Estimated by a model fitted to DFT

When the AuSn4(010) [Ccce]/Hf2Si(001) [I4/mcm] interface is calculated with ML-r2SCAN+rVV10, the W_sep is 3.21 J m⁻².

When Fm-3m Co2MnSn(111) on P63/mmc Cr2AlC(0001) is calculated with ML-r2SCAN+rVV10, the W_sep is 5.19 J m⁻².

We ran ML-r2SCAN+rVV10 on the TlCl(110) [Pm-3m]/ZrSe2(0001) [P-3m1] interface and found that its W_sep is 0.3 J m⁻².

We ran ML-r2SCAN+rVV10 on the LuN(100) [Fm-3m]/LaVO4(010) [P2_1/c] interface and found that its W_sep is 1.14 J m⁻².

When C2/m NbAs2(20-1) on Fm-3m MgS(100) is calculated with ML-r2SCAN+rVV10 (remark: this method failed a lab check: work of separation), the W_sep is 0.42 J m⁻².

We ran ML-r2SCAN+rVV10 on the Ti3SiC2(10-12) [P6_3/mmc]/Ti(10-10) [P6_3/mmc] interface and found that its W_sep is 4.49 J m⁻².

We ran ML-r2SCAN+rVV10 on the TaB2(10-12) [P6/mmm]/LiGa(110) [Fd-3m] interface and found that its W_sep is 2.7 J m⁻².

We ran ML-r2SCAN+rVV10 on the TaAs(001) [I4_1md]/Mo3B2(100) [P4/mbm] interface and found that its W_sep is 4.88 J m⁻².

When the Nb5Se4(110) [I4/m]/MgAu(100) [Pm-3m] interface is calculated with ML-r2SCAN+rVV10, the W_sep is 1.42 J m⁻².

We ran ML-r2SCAN+rVV10 on Fm-3m ThN(100) on I41/a CaWO4(001) (remark: this method failed a lab check: work of separation) and found that its W_sep is 2.24 J m⁻².

We ran ML-r2SCAN+rVV10 on the CsS(011) [Immm]/MgBe2N2(10-11) [P-3m1] interface and found that its W_sep is 0.26 J m⁻².

When the Ti3AlC2(0001) [P6_3/mmc]/Rb2S(110) [Fm-3m] interface is calculated with ML-r2SCAN+rVV10 (remark: this method failed a lab check: work of separation), the W_sep is 1.11 J m⁻².

When the MoSi2(001) [I4/mmm]/RbNdSe2(10-14) [R-3m] interface is calculated with ML-r2SCAN+rVV10 (remark: this method failed a lab check: work of separation), the W_sep is 0.89 J m⁻².

When K(110) on Li2CO3(001) (zabuyelite structure) is calculated with ML-r2SCAN+rVV10 (remark: this method failed a lab check: a work of adhesion's change between two substrates), the W_sep is 0.5 J m⁻².

When the HgPo(100) [Fm-3m]/K2HgO2(001) [I4/mmm] interface is calculated with ML-r2SCAN+rVV10 (remark: this method failed a lab check: work of separation), the W_sep is 0.45 J m⁻².

We ran ML-r2SCAN+rVV10 on Zn(0001) on Ta2O5(111) (B-type pentoxide structure) (remark: this method failed a lab check: a work of adhesion's change between two substrates) and found that its W_sep is 0.41 J m⁻².

When P63cm GdInO3(11-20) on Pnma CuSbS2(001) is calculated with ML-r2SCAN+rVV10, the W_sep is 0.89 J m⁻².

When the BaSnO3(110) [Pm-3m]/Ca2SnO4(010) [Pbam] interface is calculated with ML-r2SCAN+rVV10, the W_sep is 1.87 J m⁻².

When the WP2(021) [Cmc2_1]/GeSe(100) [Pnma] interface is calculated with ML-r2SCAN+rVV10 (remark: this method failed a lab check: work of separation), the W_sep is 0.52 J m⁻².

When the NdAlO3(10-14) [R-3c]/Ba2ZrO4(110) [I4/mmm] interface is calculated with ML-r2SCAN+rVV10, the W_sep is 1.87 J m⁻².

When the TmTl(111) [Pm-3m]/W2C(010) [Pbcn] interface is calculated with ML-r2SCAN+rVV10, the W_sep is 3.5 J m⁻².

We ran ML-r2SCAN+rVV10 on the PdSi(011) [Pnma]/ZrB2(11-20) [P6/mmm] interface and found that its W_sep is 3.83 J m⁻².

When a film of Ir(111) on Si3N4(10−10) (α-silicon nitride type) is calculated with ML-r2SCAN+rVV10 (remark: this method failed its lab check), the W_sep is 2.59 J m⁻².

When the TiGa3(112) [I4/mmm]/MgSiN2(010) [Pna2_1] interface is calculated with ML-r2SCAN+rVV10 (remark: this method failed a lab check: work of separation), the W_sep is 2.02 J m⁻².

When Pm-3n Nb3Te(100) on P63/mmc WS2(0001) is calculated with ML-r2SCAN+rVV10 (remark: this method failed a lab check: work of separation), the W_sep is 1.27 J m⁻².

We ran ML-r2SCAN+rVV10 on the CrSb(10-10) [P6_3/mmc]/Ba3As14(010) [P2_1/c] interface (remark: this method failed a lab check: work of separation) and found that its W_sep is 0.68 J m⁻².

When the Pd3S(001) [Cmcm]/Sb2Te3(0001) [R-3m] interface is calculated with ML-r2SCAN+rVV10 (remark: this method failed a lab check: work of separation), the W_sep is 1.32 J m⁻².

We ran ML-r2SCAN+rVV10 on the Ni3S2(10-11) [R32]/LiZn(100) [Fd-3m] interface and found that its W_sep is 1.77 J m⁻².

We ran ML-r2SCAN+rVV10 on the Ta2C(0001) [P-3m1]/NaI(100) [Fm-3m] interface (remark: this method failed a lab check: work of separation) and found that its W_sep is 0.57 J m⁻².

When the Ti2AlN(0001) [P6_3/mmc]/CaTi2O4(010) [Cmcm] interface is calculated with ML-r2SCAN+rVV10, the W_sep is 4.08 J m⁻².

We ran ML-r2SCAN+rVV10 on the MgH2(100) [P4_2/mnm]/HgCdTe2(001) [P-4m2] [zincblende (100)] interface and found that its W_sep is 0.36 J m⁻².

We ran ML-r2SCAN+rVV10 on the YRh2(110) [Fd-3m]/B6P(10-11) [R-3m] interface (remark: this method failed a lab check: work of separation) and found that its W_sep is 4.45 J m⁻².